# Output of a DFT surrogate

Formula & Symmetry & Case & Method & Remark & Result \\
\hline
β-Al1.25In0.25Ga0.5O3/β-AlIn0.25Ga0.75O3 on β-Al0.5In0.25Ga1.25O3(010) & - & - & an ML model of a dielectric-dependent hybrid with spin–orbit coupling & this method failed a lab check & VBO (first layer − the second layer) -0.06 eV \\
P$\bar{4}$m2 AlInP$_2$(100) [zincblende (110)] deposited on P$\bar{6}$c2 BaTiSi$_3$O$_9$(0001), lattice match 2 & - & - & ML-r2SCAN+rVV10 with HSE06 band edges & - & VBO (film − the substrate) 2.39 eV \\
monoclinic Mn$_2$FeAsPO$_9$ & Pm, monoclinic & - & ML-r2SCAN+U & without LO-TO splitting & highest-frequency Γ mode without LO–TO splitting 977 cm⁻¹ \\
CdS$_{1-x}$Te$_x$ (x = 0.0625)/GaAs$_{1-x}$Sb$_x$ (x = 0.3125), pseudomorphic on InP(110) & - & - & ML-HSE06 with spin–orbit coupling & this method failed a lab check & CBO (second layer − the first layer) 0.22 eV \\
Li3CuAs4O12 & P422 & - & ML-r2SCAN+rVV10 & - & bulk modulus B 100 GPa \\
monoclinic K$_2$GeHf$_6$O$_{15}$ & Cc, monoclinic & - & ML-HSE06 & - & estimated bandgap energy 5.91 eV \\
orthorhombic Np$_2$TiB$_5$ & Pmma, orthorhombic & (001) surface plane & ML-r²SCAN & - & surface energy σ 2.02 J/m^2 \\
cubic Y$_3$Al$_5$O$_{12}$ & Ia$\bar{3}$d, cubic & O interstitial & ML-HSE06 & further charges may be stable & (+1/0) CTL above the VBM 1.02 eV \\